At the ML-r²SCAN+rVV10 and HSE06 level, MnCa4Se5 (No. 82) shows a longitudinal e_max of 0.28 C/m².
At the ML-r2SCAN meta-GGA level, SnIn2MnCa3N6 (No. 31) shows an estimated minimum vertical gap between the valence and conduction bands of 0.60 eV.
According to ML-r²SCAN+rVV10, Ba3As4 (Fdd2) (at 300 K) has a four-phonon share of heat-carrying phonon scattering in per cent of 5.75.
According to ML-r2SCAN meta-GGA, GaIr2YAg (No. 44) has a bulk resistivity times mean free path along the axis where the product is largest of 24.8 ×10⁻¹⁶ Ω m².
At the ML-r2SCAN meta-GGA level, Sr2Sm(BO3)2Cl (P21/m) shows a lattice vibrational free energy at 50 K of 79.6 meV/atom.
According to ML-r2SCAN meta-GGA, HgGd2BaC2O9 (No. 148) has an estimated minimum vertical gap between the valence and conduction bands of 2.94 eV.
According to ML-r2SCAN meta-GGA, ZnCu4ScGe2 (No. 123) has an elastic modulus c66 of 22.0 GPa.
At the ML-r2SCAN meta-GGA level, Rh3Sr2Sb4 (No. 69) shows a theoretical density of 7.42 g/cm³.
At the ML-r2SCAN meta-GGA level, Fe3Ge2Bi4Sb3 (No. 123) shows an Im ε_inter at ħω = 5 eV of 6.77.
According to ML-r²SCAN shifted to the HSE06 gap, Na2Lu(CO3)(PO4) (P21/m) has a long-wavelength birefringence of 0.076.
According to ML-r²SCAN+U, the (131) facet of WScO4 (No. 65) has an estimated electronic band gap of the surface of 1.55 eV.
At the ML-r2SCAN meta-GGA level, Mo3Cu18GaAl6 (No. 129) shows an energy of the lowest plasmon mode of 16.2 eV.